Machine-learning estimates, not calculations

formula	theory	remark	work of separation W<sub>sep</sub> [J/m2]
MnSb (10-10) on a NbGe<sub>2</sub> (0001) substrate	estimated r²SCAN+rVV10	-	1.91
Pt (111) on a Ba<sub>3</sub>As<sub>2</sub>O<sub>8</sub> (0001) substrate	estimated r²SCAN+rVV10	this method failed a lab check: work of separation	0.6
CdCl<sub>2</sub> (0001) on a RbErO<sub>2</sub> (10-14) substrate	estimated r²SCAN+rVV10	-	0.35
P63/mmc PtSb(10-10) on P6222 NbGe2(10-10)	estimated r²SCAN+rVV10	-	1.68
ZnTiO<sub>3</sub> (10-14) on a CsBr (110) substrate	estimated r²SCAN+rVV10	-	0.38
Ta<sub>2</sub>Ni (110) on a FeP<sub>2</sub> (001) substrate	estimated r²SCAN+rVV10	this method failed a lab check: work of separation	5
TbAs (100) on a TiAl<sub>3</sub> (112) substrate	estimated r²SCAN+rVV10	-	1.58
P63/mmc Ru(0001) on Pnnm CaBr2(110)	estimated r²SCAN+rVV10	this method failed a lab check: work of separation	0.58
NbC (100) on a NbB<sub>2</sub> (0001) substrate	estimated r²SCAN+rVV10	-	4.22
P63/mmc Hf2S(0001) on P63/m Ba4Ta2O9(0001)	estimated r²SCAN+rVV10	this method failed a lab check: work of separation	0.62
Pd(001) on V2C(111) (ζ-Fe2N structure)	estimated r²SCAN+rVV10	this method has passed no lab check, and failed one on pairs that react	4.22
TaB<sub>2</sub> (0001) on a ZrAl<sub>3</sub> (101) substrate	estimated r²SCAN+rVV10	-	4.13
Pd<sub>7</sub>Se<sub>4</sub> (110) on a CaZnF<sub>4</sub> (101) substrate	estimated r²SCAN+rVV10	this method failed a lab check: work of separation	0.68
P-62m CaAgAs(10-10) on Fm-3m PbS(111)	estimated r²SCAN+rVV10	-	1.56
TaB (010) on a t-HfO<sub>2</sub> (001) substrate	estimated r²SCAN+rVV10	this method failed a lab check: work of separation	2.94
YbIn (110) on a FePt (100) substrate	estimated r²SCAN+rVV10	-	3.26
RuO<sub>2</sub> (101) on a NdGa<sub>2</sub> (10-11) substrate	estimated r²SCAN+rVV10	-	2.95
YPd<sub>3</sub> (100) on a NaCl (100) substrate	estimated r²SCAN+rVV10	this method failed a lab check: work of separation	1
TiB (210) on a body-centered cubic W (100) substrate	estimated r²SCAN+rVV10	-	6.11
P-31m CaSb2O6(10-12) on I-42m Zr3GeO8(001)	estimated r²SCAN+rVV10	-	1.55
YCu<sub>5</sub> (0001) on an YF<sub>3</sub> (010) substrate	estimated r²SCAN+rVV10	this method failed a lab check: work of separation	0.73
Mo (110) on a Ti<sub>2</sub>N (210) substrate	estimated r²SCAN+rVV10	-	4.38
R-3m PtCoO2(0001) on P63/m Si3N4(0001)	estimated r²SCAN+rVV10	this method failed a lab check: work of separation	4.91
RuAl (100) on a SiO<sub>2</sub> (001) (I-42d) substrate	estimated r²SCAN+rVV10	this method failed a lab check: work of separation	2.32